Estimates from a network trained on simulations for real and hypothetical materials.

We ran ML-r²SCAN, from the Fermi surface on BaMo (space group No. 221) and found that its average unscreened plasma frequency is 3.75 eV. We ran ML-r²SCAN on the (0001) surface of MgTiGe3O9 (space group R-3) and found that its surface energy per unit area is 1.09 J/m². We ran ML-r²SCAN on Mo3Lu on HfO2, with 2 O/nm² at the interface (remark: a learned potential made the glass) and found that its work of adhesion W_ad for rigid separation is 3.58 J/m². We ran an ML model of the study of a defect (r²SCAN, against HSE06's band edges) on an Al(Ge) center in Ba5Ge2N6 (space group No. 15) (remark: further charges may be stable) and found that its mid-gap defect formation energy in the most favourable chemical-potential limit is 0.67 eV. When a film of Mo5Si3(100) on PdSe(001) is calculated with ML-r²SCAN+rVV10 with HSE06 band edges (remark: this method failed a lab check), the Schottky barrier height for electrons is 0.19 eV. We ran ML-r²SCAN+D3 on S41Se20Te20Sb19 glass (remark: a learned potential made the glass) and found that its energy of formation per atom is -0.03 eV/atom. We ran ML-HSE06 on amorphous Al43Si33Y24 oxynitride with 20% N (remark: a learned potential made the glass) and found that its estimated band gap including tail states is 4.51 eV. When the GaP–SiO0.44P1.04 interface is calculated with ML-r²SCAN with hybrid band edges (remark: a learned potential made the glass; this method failed a lab check), the conduction band step from GaP to Si1O0.44P1.04 is 0.93 eV. When AgZn on BeTe(110) is calculated with ML-r²SCAN with HSE06 band edges (remark: this method failed a lab check), the Schottky barrier height for electrons is 1.76 eV. We ran ML-r²SCAN on ErKO4Ti (space group No. 62) (300 K) and found that its κ_L (isotopically pure) is 3.4 W/m-K. We ran ML-r²SCAN on Ag9SrZn2 (space group No. 141) and found that its unscreened plasma frequency is 4.78 eV. When Ba3Ge2MnO13Pu2 (space group No. 15) is calculated with ML-HSE06, the ε_∞ is 4.04. When amorphous Hf0.7Si0.3O2 on monolayer WS2 is calculated with ML-r²SCAN with hybrid band edges (remark: a learned potential made the glass; this method failed a lab check), the conduction band step from WS2 to Hf0.7Si0.3O2 is 1.98 eV. When KNa8O9WY (space group No. 2) is calculated with ML-r²SCAN (remark: without LO-TO splitting), the top zone-centre optical mode is 681 cm-1. We ran ML-r²SCAN+rVV10 with HSE06 band edges on a C(P) center in CaP2Sr (space group No. 189) (in the growth limit that most favours this defect) (remark: further charges may be stable) and found that its formation energy with the Fermi level at midgap is 3.23 eV. When WB2 on 4H-SiC(000-1) is calculated with ML-r²SCAN, the specific interfacial energy is 1.33 J/m². We ran ML-r²SCAN and r²SCAN+rVV10 on CsGeS4Tb (space group No. 19) and found that its ε_∞ is 4.45. When Cr3FeRh12 (space group No. 72) is calculated with ML-r²SCAN, the room-temperature resistivity is 25.6 μΩ cm. We ran ML-HSE06 on a learned potential's paths on Sr vacancy hopping in strontium pyrotantalate (space group No. 227) (ion charge: 2, path: the easiest) and found that its migration barrier E_m is 2.16 eV. When a V(Al) center in AlLaO6Te (space group No. 188) (in the growth limit that most favours this defect) is calculated with ML-r²SCAN with HSE06 band edges (remark: further charges may be stable), the formation energy with the Fermi level at midgap is 4.42 eV. When the BaCl2(001)/hexagonal CdSe(10-10) interface is calculated with ML-r²SCAN+rVV10 with HSE06 band edges, the valence band step from CdSe to BaCl2 is -1.91 eV. We ran an ML model of a learned potential on amorphous Si96Sc4 oxynitride with 8% N and found that its dens. is 2.32 g cm⁻³. When K on β-Ga2O3(010) is calculated with ML-r²SCAN, the specific interfacial energy is 0.17 J/m². When Ge50Se41S9 glass is calculated with ML-r²SCAN+rVV10 (remark: a learned potential made the glass), the dens. is 4.59 g cm⁻³.